Estimated by a model fitted to DFT

monoclinic ZrO2, nearest-neighbor pair of a Si atom occupying a Zr site and substitutional Ge on the Zr sublattice by surrogate HSE06 -> pair binding energy (Ge_Zr(-2) + Si_Zr(-1) → Ge_Zr–Si_Zr(-3)) 0.13 eV
wurtzite AlN (P63mc), S at a N site beside substitutional P on the Al sublattice by ML-estimated HSE06 -> defect-pair binding energy for P_Al(0) + S_N(+1) → P_Al–S_N(+1) 1.06 eV
4H-SiC, one Te atom in place of a host Si atom next to Sc occupying one Si site by ML-HSE06 (remark: shallow levels aren't counted) -> 0/-1 level, VBM-referenced 2.71 eV
monoclinic HfO2, first-neighbour pair formed by one F atom in place of a host O atom and Li at a site normally held by Hf by ML-HSE06 -> binding energy (positive if they attract) (F_O(+1) + Li_Hf(-1) → F_O–Li_Hf(0)) 0.94 eV
silicon, As replacing a Si atom next to a Li_i interstitial by ML-HSE06 -> binding energy with the Fermi level at the valence band's top -0.47 eV
wurtzite GaN (P63mc), Zr_Ga substitutional defect with the N interstitial as its nearest neighbour by ML-predicted HSE06 -> binding energy at E_F = the valence band's top -0.82 eV
α-Al2O3 (R-3c), Si_Al-Cr_i pair by surrogate HSE06 (remark: shallow levels aren't counted) -> +1/0 thermodynamic level below the CBM 1.84 eV
bulk hexagonal BN, complex of a single Al atom replacing B and Li at a site normally held by B at nearest-neighbour separation by ML-HSE06 -> energy released by the reaction Al_B(0) + Li_B(0) → Al_B–Li_B(0) 1.2 eV
WS2, Ga interstitial carrying total charge +1, bulk 2H by ML-predicted HSE06 -> long-range migration barrier 1.22 eV